{"formula": "Ta0.9Be0.1O2.35 on a SiGe3 substrate", "xc": "ML-r2SCAN with hybrid band edges", "remark": "a learned potential made the glass; this method failed a lab check", "conduction band offset (barrier for electrons) [eV]": 1.24}
{"formula": "amorphous Ga2Ba2O5 on 4H-SiC", "xc": "ML-r2SCAN with hybrid band edges", "remark": "a learned potential made the glass; this method failed a lab check", "conduction band offset (barrier for electrons) [eV]": -0.02}
{"formula": "Lu0.8Si0.2O0.97N0.42 on a Si substrate", "xc": "ML-r2SCAN with hybrid band edges", "remark": "a learned potential made the glass; this method failed a lab check", "conduction band offset (barrier for electrons) [eV]": 1.52}
{"formula": "Be0.9Zr0.1O1.1 on a GaN substrate", "xc": "ML-r2SCAN with hybrid band edges", "remark": "a learned potential made the glass; this method failed a lab check", "conduction band offset (barrier for electrons) [eV]": 2.69}
{"formula": "Mg0.7Dy0.3O1.15 on a 4H-SiC substrate", "xc": "ML-r2SCAN with hybrid band edges", "remark": "a learned potential made the glass; this method failed a lab check; 4f levels left out", "conduction band offset (barrier for electrons) [eV]": -0.11}
{"formula": "Hf0.6Ta0.4O1.6P0.4 on a 4H-SiC substrate", "xc": "ML-r2SCAN with hybrid band edges", "remark": "a learned potential made the glass; this method failed a lab check", "conduction band offset (barrier for electrons) [eV]": 0.22}
{"formula": "GaScO3 on a Si substrate", "xc": "ML-r2SCAN with hybrid band edges", "remark": "a learned potential made the glass; this method failed a lab check", "conduction band offset (barrier for electrons) [eV]": 0.72}
{"formula": "La0.8Zr0.2O1.6 on a GaN substrate", "xc": "ML-r2SCAN with hybrid band edges", "remark": "a learned potential made the glass; this method failed a lab check", "conduction band offset (barrier for electrons) [eV]": 1.75}
{"formula": "Lu0.6Pr0.4O1.29N0.14 on a 4H-SiC substrate", "xc": "ML-r2SCAN with hybrid band edges", "remark": "a learned potential made the glass; this method failed a lab check; 4f levels left out", "conduction band offset (barrier for electrons) [eV]": -0.01}
{"formula": "amorphous SnO2 on SiGe", "xc": "ML-r2SCAN with hybrid band edges", "remark": "a learned potential made the glass; this method failed a lab check", "conduction band offset (barrier for electrons) [eV]": -1.25}
{"formula": "Sr0.5Ta0.5O1.07N0.46 on a GaN substrate", "xc": "ML-r2SCAN with hybrid band edges", "remark": "a learned potential made the glass; this method failed a lab check", "conduction band offset (barrier for electrons) [eV]": 1.48}
{"formula": "Si0.7Zr0.3O1.45N0.36 on a GaN substrate", "xc": "ML-r2SCAN with hybrid band edges", "remark": "a learned potential made the glass; this method failed a lab check", "conduction band offset (barrier for electrons) [eV]": 2.55}
{"formula": "Hf0.9Sr0.1O1.16N0.5 on a GaN substrate", "xc": "ML-r2SCAN with hybrid band edges", "remark": "a learned potential made the glass; this method failed a lab check", "conduction band offset (barrier for electrons) [eV]": 1.31}
{"formula": "amorphous Al0.9Pr0.1O1.5 on InSb", "xc": "ML-r2SCAN with hybrid band edges", "remark": "a learned potential made the glass; this method failed a lab check; 4f levels left out", "conduction band offset (barrier for electrons) [eV]": 3.42}
{"formula": "amorphous La2Se3 on GaN", "xc": "ML-r2SCAN with hybrid band edges", "remark": "a learned potential made the glass; this method failed a lab check", "conduction band offset (barrier for electrons) [eV]": 1.01}
{"formula": "Ca0.7Si0.3S1.3 on a Ga2AsP substrate", "xc": "ML-r2SCAN with hybrid band edges", "remark": "a learned potential made the glass; this method failed a lab check", "conduction band offset (barrier for electrons) [eV]": 1.46}
{"formula": "amorphous Ga0.9Al0.1O1.09N0.27 on GaN", "xc": "ML-r2SCAN with hybrid band edges", "remark": "a learned potential made the glass; this method failed a lab check", "conduction band offset (barrier for electrons) [eV]": 0.33}
{"formula": "amorphous Hf2Y2O7 on SiGe3", "xc": "ML-r2SCAN with hybrid band edges", "remark": "a learned potential made the glass; this method failed a lab check", "conduction band offset (barrier for electrons) [eV]": 2.40}
{"formula": "La2S3 on a Ge substrate", "xc": "ML-r2SCAN with hybrid band edges", "remark": "a learned potential made the glass; this method failed a lab check", "conduction band offset (barrier for electrons) [eV]": 1.92}
{"formula": "Al0.9Sc0.1O0.91Hf0.39 on a 4H-SiC substrate", "xc": "ML-r2SCAN with hybrid band edges", "remark": "a learned potential made the glass; this method failed a lab check", "conduction band offset (barrier for electrons) [eV]": 0.58}
{"formula": "Ba0.8Hf0.2O1.2 on a GaSb substrate", "xc": "ML-r2SCAN with hybrid band edges", "remark": "a learned potential made the glass; this method failed a lab check", "conduction band offset (barrier for electrons) [eV]": 1.68}
{"formula": "Hf2Y2O7 on a GaN substrate", "xc": "ML-r2SCAN with hybrid band edges", "remark": "a learned potential made the glass; this method failed a lab check", "conduction band offset (barrier for electrons) [eV]": 1.69}
{"formula": "Be0.5Sn0.5O1.29N0.14 on a Si substrate", "xc": "ML-r2SCAN with hybrid band edges", "remark": "a learned potential made the glass; this method failed a lab check", "conduction band offset (barrier for electrons) [eV]": -0.40}
{"formula": "amorphous BeZrO3 on GaP", "xc": "ML-r2SCAN with hybrid band edges", "remark": "a learned potential made the glass; this method failed a lab check", "conduction band offset (barrier for electrons) [eV]": 1.43}
{"formula": "Zr0.7La0.3S1.85 on a GaN substrate", "xc": "ML-r2SCAN with hybrid band edges", "remark": "a learned potential made the glass; this method failed a lab check", "conduction band offset (barrier for electrons) [eV]": 0.78}
{"formula": "Sr0.6Si0.4O1.02N0.25 on a GaN substrate", "xc": "ML-r2SCAN with hybrid band edges", "remark": "a learned potential made the glass; this method failed a lab check", "conduction band offset (barrier for electrons) [eV]": 1.79}
{"formula": "AlNbO4 on a 3C-SiC substrate", "xc": "ML-r2SCAN with hybrid band edges", "remark": "a learned potential made the glass; this method failed a lab check", "conduction band offset (barrier for electrons) [eV]": 1.13}
{"formula": "Sr0.7B0.3O0.84N0.21 on a 4H-SiC substrate", "xc": "ML-r2SCAN with hybrid band edges", "remark": "a learned potential made the glass; this method failed a lab check", "conduction band offset (barrier for electrons) [eV]": -0.30}
{"formula": "Y2F3 on a Si substrate", "xc": "ML-r2SCAN with hybrid band edges, after melting in r2SCAN", "remark": "this method failed a lab check", "conduction band offset (barrier for electrons) [eV]": 1.82}
{"formula": "Hf0.8Si0.2O2 on a 4H-SiC substrate", "xc": "ML-r2SCAN with hybrid band edges", "remark": "a learned potential made the glass; this method failed a lab check", "conduction band offset (barrier for electrons) [eV]": 1.24}
{"formula": "MgTiSe3 on an In2AsP substrate", "xc": "ML-r2SCAN with hybrid band edges", "remark": "a learned potential made the glass; this method failed a lab check", "conduction band offset (barrier for electrons) [eV]": 1.61}
{"formula": "P0.7Al0.3O2.2 on a GaAs substrate", "xc": "ML-r2SCAN with hybrid band edges", "remark": "a learned potential made the glass; this method failed a lab check", "conduction band offset (barrier for electrons) [eV]": 4.05}